formula & method & remark & result \\
\hline
junction between AlₓGa₁₋ₓAs (x = 0.5) and ZnS₁₋ₓTeₓ (x = 0.1875), strained to GaP₀.₆₈₇₅Sb₀.₃₁₂₅ (001) & ML-HSE06 + SOC & this method failed a lab check & electron barrier from the first layer into the second -0.28 eV \\
a-SiTeSe (atomic ratio Si:Te:Se = 29:63:8) & ML-r2SCAN+rVV10 & a learned potential made the glass & Young's modulus 15.5 GPa \\